Surrogate-model predictions for materials that may not exist (not simulated directly):

ML-DFT-r2SCAN run on Ag₃Ga₃₆MnPd₂Zn₁₈ (space group No. 2) finished: ρλ = 19 ×10⁻¹⁶ Ω m²